To the reader: each result here is what a machine-learned model estimates the named functional would give, not a calculation or measurement. Some random noise has been added.

[ML-predicted HSE06] The complex binding energy for neutral defects (positive if bound) for the Ti–N complex (Tiᵢ–Nᵢ) in C-type Y₂O₃ is 6.1 eV.
The segregation energy (best interface site versus semiconductor bulk, negative values favour pile-up) that ML-predicted r2SCAN assigns to the Al_Ge substitutional defect at the interface that Ge(110) forms with Au (remark: an idealized interface) is -1.0 eV.
Within ML-predicted HSE06, the binding energy (positive if they attract) (between neutral defects) for the (Cu_i + S_i) complex in zinc-blende aluminum arsenide comes to about 1.2 eV.
Checked the ML-predicted HSE06 pairing energy for neutral pair from neutral constituents (positive = bound) for the B-Pd pair (B_N–Pd_i) in sinoite (disilicon dinitride oxide) and got 5.0 eV.
In the ML-predicted HSE06 description of Ni on Ge's site next to Y on Ge's site in zinc-blende SiGe (F-43m, an ordered alloy), the binding energy Eb (neutral defects, isolated defects minus complex) is 1.4 eV.
ML-predicted HSE06 | a B_Ti-Ti_i pair in tetragonal SrTiO3 (#140) | binding energy (positive if they attract) (between neutral defects) | 5.46 eV
The ML-predicted HSE06 prediction for the pair binding energy for neutral defects (positive = bound) of an O interstitial neighboring Sb incorporated on the O sublattice in bromellite (BeO) is 4.16 eV.
With exchange and correlation described by ML-predicted r2SCAN+rVV10, the interfacial work of separation for the Sn(100)/fluorite-structured CeO2(111) interface after the addition of 3/4 ML of chromium (remark: this method failed a lab check: a work of adhesion's change between two substrates) is 1.6 J/m².
For the Eb (neutral pair from neutral constituents, energy released on pairing) for the Mo–Mn complex (Mo_i–Mn_Ge) in Ge (germanium), the ML-predicted HSE06 value is 2.9 eV.
This section concerns the (S$_{\mathrm{C}}$–O$_{\mathrm{i}}$) defect complex in zinc-blende carborundum, whose binding energy (positive if they attract) (between neutral defects) in ML-predicted HSE06 is 1.57 eV.
The ML-predicted r2SCAN result for the work of separation after relaxation of Al(111) on TiSi2(010) (C49 type) with a sheet density of 9.6e14 sulfur atoms per cm² where the two meet (remark: not checked against measurements) is about 0.61 J/m².
For the interface between Rh(111) and cubic perovskite-structured KTaO3(110) containing an amount of phosphorus equivalent to 3/4 ML (remark: not checked against measurements), the ML-predicted r2SCAN work of adhesion (energy per area to part the interface into relaxed surfaces, leaving the impurity where the energy is lower) is 0.32 J/m².
The entry for the Na_i defect at the interface of Zn on Si(110) (remark: an idealized interface) records the ML-predicted r2SCAN dopant segregation energy (best interface site relative to the semiconductor interior, negative if the interface is preferred) as -1.09 eV.
